Surrogate-model predictions

crystal & method & remark & interface separation energy [J m⁻²] \\
\hline
molybdenum(100) deposited on hafnium disulfide (0001) & estimated r2SCAN+rVV10 & this method failed a lab check: work of separation & 2.15 \\
Pm-3m SrHg(110) on P21/m MoTe2(001) & estimated r2SCAN+rVV10 & - & 1.08 \\
Pm-3m Cu3Au(110) on Fm-3m YB12(110) & estimated r2SCAN+rVV10 & - & 3.17 \\
MgAu(110) deposited on copper aluminum diselenide (101) & estimated r2SCAN+rVV10 & this method failed a lab check: work of separation & 0.89 \\
V$_3$B$_2$(100) deposited on chromium(100) & estimated r2SCAN+rVV10 & - & 4.92 \\
P-3m1 Ti2O(0001) on Fd-3m MgAl2O4(111) & estimated r2SCAN+rVV10 & this method failed a lab check: work of separation & 3.67 \\
Cmcm Pd3Te2(110) on R-3m NaHoS2(0001) & estimated r2SCAN+rVV10 & this method failed a lab check: work of separation & 0.69 \\
V$_3$B$_2$(201) deposited on scandium fluoride (100) & estimated r2SCAN+rVV10 & this method failed a lab check: work of separation & 1.08 \\
Im-3m W(110) on Pnma BeAl2O4(101) & estimated r2SCAN+rVV10 & this method failed a lab check: work of separation & 2.14 \\
Ba$_3$SnO(100) deposited on VIr$_3$(100) & estimated r2SCAN+rVV10 & - & 2.7 \\
Im-3m Nb(110) on Pcca BiGaO3(001) & estimated r2SCAN+rVV10 & this method failed a lab check: work of separation & 2.15 \\
SrSn(111) deposited on CoPt(100) & estimated r2SCAN+rVV10 & - & 2.63 \\
P63/mmc Dy(10-11) on P-62m TaN(11-20) & estimated r2SCAN+rVV10 & - & 3.65 \\
HoTl(110) deposited on disilicon dinitride oxide (110) & estimated r2SCAN+rVV10 & this method failed a lab check: work of separation & 2.25 \\
I4/mmm VNi3(101) on I41/amd WB(001) & estimated r2SCAN+rVV10 & - & 5.26 \\
P6/mmm NbAu2(11-20) on I-42d CaGeN2(001) & estimated r2SCAN+rVV10 & this method failed a lab check: work of separation & 2.54 \\